# Surrogate-model predictions for real and hypothetical materials (not simulated directly)

ML-r2SCAN+rVV10 gives the (10-11) surface of Pt3Te8 (space group R-3) a work function of 4.75 eV.
ML-r2SCAN predicts that the Ir host with Au solute at T = 550 K has a Gibbs energy of GB segregation of -0.71 eV.
ML-HSE06+SOC predicts that the In0.1875Ga0.8125As0.75Sb0.25/GaAsSb (62.5% Sb) heterojunction on a (110) InAs0.4375P0.5625 substrate (remark: this method failed a lab check) has a conduction band offset (GaAs0.375Sb0.625 relative to In0.1875Ga0.8125As0.75Sb0.25) of 0.40 eV.
ML-r2SCAN gives As3H3N3NaO6Pb (space group C2/m) an E_form of -0.94 eV/atom.
ML-r2SCAN predicts that crystalline Nb3YC4 deposited on a-Al2O3, interfacial oxygen 4.5 nm⁻² (remark: a learned potential made the glass; this method failed a lab check) has a gate electrode EWF of 3.82 eV.
ML-r2SCAN+rVV10 predicts that AsCsGeS5 (space group P-1) has an effective mass of holes of 3.3 mₑ.
ML-r2SCANh gives Al2O5Si (space group Cmcm) (remark: without LO-TO splitting) an ω_max(Γ) of 1025 1/cm.
ML-r2SCAN predicts that the BaO8S2Zn (100) surface (space group Pmmn) has an ionization energy of 7.40 eV.
ML-r2SCAN gives Co3MnN4 (space group P-43m) a modulus of rigidity of 63 GPa.
ML-r2SCAN+rVV10 predicts that a-Nb2O5-SiO2-ZnO (31.6 mol% Nb2O5 and 18.4 mol% ZnO, balance SiO2) (remark: a learned potential made the glass) has a formation energy of -2.77 eV/atom.
ML-r2SCAN+rVV10 with HSE06 band edges predicts that a film of P-3m1 ZrTe2(0001) on P-3m1 La2O2S(0001) (remark: this method failed a lab check) has a Schottky barrier Φ_n of 3.30 eV.
ML-r2SCAN+U gives As8Co8Fe7O40Tc (space group Imma) an effective mass of holes of 8.3 mₑ.